Values estimated by a neural network for materials that may not exist:

formula & space group & functional & remark & highest phonon wavenumber at q = 0 (without LO–TO splitting) [cm-1] \\
\hline
PoMo2Se6 & P3m1 & ML-r²SCAN+rVV10 & without LO-TO splitting & 330 \\
WPt9Cu2 & P4/mmm & ML-r2SCAN & without LO-TO splitting & 221 \\
Al$_{2}$Ir$_{3}$O$_{9}$ & No. 1 & ML-r²SCANh & without LO-TO splitting & 787 \\
Ca$_{6}$ScHPbO$_{9}$ & No. 225 & ML-r2SCAN & without LO-TO splitting & 934 \\
Hf2TiAs3 & P-3m1 & ML-r²SCAN+rVV10 & without LO-TO splitting & 274 \\
Nd2O3 & Ia-3 & ML-r2SCAN & without LO-TO splitting & 547 \\
Pd3Se2 & R32 & ML-r2SCAN & without LO-TO splitting & 208 \\
Ta$_{3}$GaSi & No. 26 & ML-r2SCAN & without LO-TO splitting & 420 \\